Learned estimates of DFT results for possibly hypothetical materials

1. Ba5Sb4(201)/BaAgP(10-10) heterointerface: ML-r²SCAN+rVV10 with HSE06 band edges conduction band offset of Ba5Sb4 with respect to BaAgP -0.37 eV
2. HgCdTe2(100) [zincblende (110)]/strontium titanate (100) heterointerface: ML-r²SCAN+rVV10 with HSE06 band edges conduction band offset of HgCdTe2 with respect to SrTiO3 -0.49 eV